Approximate values from a learned model for possibly hypothetical materials.

[ML-r2SCAN+rVV10] BiGaY2 [Cmcm]: B0 = 65 GPa
[ML-r2SCAN] Y6CdSn2S14 [P3]: ΔHf = -1.74 eV atom⁻¹
[ML-RPBE] Ni4GaWAs2 [Pm], (011) surface: DFT-RPBE adsorption energy E_ads of O = -0.17 eV
[ML-PBEsol] (02-21)-oriented La3As2Pd11Rh6 surface [R3m]: surface formation energy = 1.64 J m⁻²